Values estimated by a neural network for known or invented materials (not first-principles results).

[ML-DFT-r2SCAN] Os3Pb on amorphous Al2O3 (remark: a learned potential made the glass): unrelaxed work of separation = 0.27 J m⁻²
[ML-r2SCAN+rVV10] amorphous La-Si-O-N (cation ratio La:Si = 88:12, N/(N+O) = 0.08) (remark: a learned potential made the glass): density ρ = 5.97 g/cm^3
[ML-DFT-r2SCAN] La3Gd2Al4Ge4PtAu4 in P1: Drude plasma frequency = 2.55 eV
[ML-r2SCAN+rVV10] FeB2C2 in #59: shear modulus = 128 GPa
[ML-DD-RSH-CAM] PbIrS in #4, F_S (remark: further charges may be stable): charge-state transition level (0/+) referenced to the VBM = 0.39 eV
[ML-DFT-r2SCAN] Na2AlO2(OH) in Pnma: effective mass of a hole (m*h) = 5.7 m₀
[ML-DFT-r2SCAN] LiBa4AuO6 in #67 (remark: without LO-TO splitting): highest-frequency Γ mode without LO–TO splitting = 593 cm⁻¹
[ML-r2SCAN+rVV10] Fe2H6C2N6O3 in #2: predicted energy band gap = 1.23 eV
[ML-DFT-HSE06] Tm2ScTaO7 in #74: ion-clamped dielectric constant = 4.10
[ML-r2SCAN+rVV10 with HSE06 band edges] magnesium telluride (MgTe) in #194, Sb_Te, in the growth that favours it most (remark: further charges may be stable): defect formation energy E^f for a mid-gap Fermi level = 0.71 eV
[ML-r2SCAN+rVV10] amorphous Si73P21La6 oxide (remark: a learned potential made the glass): density ρ = 2.53 g/cm^3
[an ML model of a dielectric-dependent hybrid with spin–orbit coupling] β-(AlxGa1−x)2O3 (x = 0.125)/β-Al0.75In0.5Ga0.75O3 heterojunction on β-Al0.25In0.25Ga1.5O3(001) (remark: this method failed a lab check): valence band discontinuity ΔEv (positive if higher in β-Al0.25Ga1.75O3) = -0.05 eV
[ML-DFT-HSE06] Sr4SbAsS in #107, As_S (remark: further charges may be stable): charge-state transition level (-/0) referenced to the VBM = 0.32 eV
[ML-r2SCAN+rVV10] C8H10Br2CdN6O2 in #2: heat of formation = -0.27 eV atom⁻¹
[ML-r2SCAN+rVV10] amorphous Al–Hf (51 at.% Al and 49 at.% Hf) (remark: a learned potential made the glass): Young's modulus = 121 GPa
[ML-DFT-r2SCAN] crystalline TcW on top of Al2O3 (remark: a learned potential made the glass; this method failed a lab check): effective work function of the metal on the dielectric = 4.43 eV
[ML-r2SCAN+U] NiCoSn2O6 in #148, Va_O (q = 0), O-rich: formation energy E_f = 4.28 eV
[ML-r2SCAN+rVV10 with HSE06 band edges] HfSiO4(101) [I41/amd] on a RbPrSe2(10-14) [R-3m] substrate (remark: 4f levels left out): valence band discontinuity ΔEv (positive if higher in HfSiO4) = -2.61 eV
[ML-DFT-r2SCAN] stillwellite-type barium borophosphate: effective mass of a hole (m*h) = 2.13 m₀
[ML-HSE06 with spin–orbit coupling] K2ZnGeO4 in #42: average electron effective mass = 0.42 m₀
[ML-DFT-r2SCAN] Sr3Pd7Al2 in R-3m: predicted energy band gap = 0.00 eV
[ML-HSE06 with spin–orbit coupling] In0.0625Al0.9375P/AlAs0.5P0.5 on GaSb(001) (remark: this method failed a lab check): conduction band discontinuity ΔEc (positive if higher in AlAs0.5P0.5) = 0.06 eV
[ML-DFT-r2SCAN] Y3Cu9Ga2 in Immm: bulk elastic modulus = 106 GPa
[an ML model of the study of adsorption in HSE06+D4 (starting from r2SCAN+rVV10's structures)] SnV9O15 in #2, (01-2) surface: CO adsorption energy (HSE06+D4) = -1.13 eV